Crystal & Symmetry & Functional & Predicted band gap [eV] \\
\hline
rhodium ditelluride & Pnma, No. 62 & ML-HSE06 & 0.00 \\